These calculated values have been blurred a little, so none is exact.

If you need the conduction band offset ΔEc (positive if lower in the substrate) for the CuGaSe2(103)/Sr3Sn2O7(001) heterojunction, approximate r2SCAN+rVV10 with HSE06 band edges gives -0.5 eV.
The predicted conduction band offset ΔEc (positive if lower in the substrate) for the WSe2(0001)/BP(111)B heterojunction, using approximate r2SCAN+rVV10 with HSE06 band edges, is about 0.29 eV.
In the case of the InAs(111)A/GeSb2Te4(0001) heterojunction, the conduction band offset ΔEc (positive if lower in the substrate) from approximate r2SCAN+rVV10 with HSE06 band edges is 0.27 eV.
The approximate r2SCAN+rVV10 with HSE06 band edges value of the conduction band offset ΔEc (positive if lower in the substrate) for the TlInSe2(211)/MgO(100) heterojunction is -3.9 eV.
The approximate r2SCAN+rVV10 with HSE06 band edges prediction for the conduction band offset ΔEc (positive if lower in the substrate) of Pmn21 Cu2MgSiS4(010) on Fm-3m Cs2ZrCl6(111) is about 0.26 eV.
Our approximate r2SCAN+rVV10 with HSE06 band edges estimate of the conduction band offset ΔEc (positive if lower in the substrate) for the WSe2(0001)/SrGeTeO6(0001) heterojunction is -2.81 eV.
For F-43m InAs(110) on Pm-3m BaZrO3(110), the approximate r2SCAN+rVV10 with HSE06 band edges conduction band offset ΔEc (positive if lower in the substrate) is -1.43 eV.
